B1 P1 (No. 216)
functional: ML-DFT-r2SCAN
hole polaron binding: 0.85 meV

ordered In0.5Al2.5Te4 (No. 111)
functional: ML-r²SCAN+rVV10 and r²SCAN
hole polaron binding: 25.2 meV

PdWMoO8 (P3m1)
functional: ML-r²SCAN+rVV10 and r²SCAN
hole polaron binding: 192 meV

Cu1 In1 S3 Zr1 (No. 63)
functional: ML-DFT-r2SCAN
hole polaron binding: 38 meV

Ca6 N9 Nb2 Pa1 (No. 4)
functional: ML-DFT-r2SCAN
hole polaron binding: 171 meV

Ac1 Cr1 F1 O4 (No. 12)
functional: ML-DFT-r2SCAN
hole polaron binding: 346 meV

Ba1 Na1 Sb1 (No. 194)
functional: ML-r²SCAN+rVV10 and r²SCAN
hole polaron binding: 16.9 meV

ordered Ba0.5Sr0.5Si (No. 62)
functional: ML-DFT-r2SCAN
hole polaron binding: 18.1 meV